ML-DFT-HSE06 predicts that Ta6MnBr12 (space group R-3) has a predicted bandgap of 1.14 eV.

ML-DFT-HSE06 predicts that LiSr2GaO4 (space group I-4) has a predicted bandgap of 5.20 eV.

ML-DFT-HSE06 predicts that ZnAl2As2Te (space group Cmc21) has a predicted bandgap of 2.42 eV.

ML-DFT-HSE06 predicts that BeSb2O4 (space group P63/mmc) has a predicted bandgap of 3.56 eV.

ML-DFT-HSE06 predicts that Gd8Ti6V6Ga3Te38 (space group P-3) has a predicted bandgap of 0.40 eV.

ML-DFT-HSE06 gives ordered Cs0.5Rb0.5SbTe2 (space group C2) a predicted bandgap of 1.40 eV.

ML-DFT-HSE06 gives Tl2ZrI4Cl2 (space group C2/m) a predicted bandgap of 2.57 eV.

ML-DFT-HSE06 predicts that Na2MgNb4O8 (space group R-3m) has a predicted bandgap of 2.26 eV.

ML-DFT-HSE06 gives LaAlS3 (space group P21/c) a predicted bandgap of 3.37 eV.

ML-DFT-HSE06 predicts that Li5C16F3 (space group P321) has a predicted bandgap of 0.00 eV.

ML-DFT-HSE06 predicts that Nb3MoSe8 (space group P63/mmc) has a predicted bandgap of 0.00 eV.

ML-DFT-HSE06 predicts that ordered CaZr0.5Ti0.5O3 (space group P21/c) has a predicted bandgap of 4.58 eV.

ML-HSE06+D3 gives RbTlCeF6 (space group P42nm) a predicted bandgap of 3.69 eV.

ML-DFT-HSE06 gives Ba3Zr2P2 (space group Cmmm) a predicted bandgap of 0.00 eV.

ML-DFT-HSE06 predicts that HgZn6O7 (space group P21) has a predicted bandgap of 1.77 eV.

ML-DFT-HSE06 predicts that BaLi2Se2 (space group I41/amd) has a predicted bandgap of 3.23 eV.